Estimates, from a fitted model

Columns: ML-estimated Poissons ratio; ML-estimated formation energy [eV/atom]; ML-estimated average volume per atom [Å³]
CrTa2 [P6/mmm] | 0.33, -0.04, 16.18
Gd2Sn2S7 | 0.28, -1.4, 21.7
IF3 | 0.25, -1.3, 17.30
Cr2BS | 0.20, -0.54, 11.01
Y4Ge3W2O18 | 0.32, -2.9, 11.89
Co4HHo | 0.32, -0.26, 12.11
Ta1.73Ti1.27Al0.77C2 | 0.21, -0.78, 12.73
Sm2BaAl2O7 | 0.24, -3.6, 12.22
Cs3Ta3H5N | 0.29, -0.37, 20.6
Zr0.06Hf0.94Br3.23 | 0.28, -1.6, 31.2
FeAsAu | 0.36, -0.06, 15.78
ZnH12N8O4 | 0.31, -0.32, 8.81
CaGeN2 | 0.29, -0.8, 13.22
Al0.76In0.04Co6.32W0.88 [Pm-3m] | 0.29, -0.08, 11.62
ScBr3 | 0.25, -2.0, 30.5
Au5Ge | 0.43, 0.03, 16.98
Zn3N2O8 | 0.32, -1.0, 11.88
Sr2Pd | 0.32, -0.44, 34.1
CuSn2 | 0.31, -0.05, 21.2
La6AlSiC4 | 0.26, -0.52, 23.1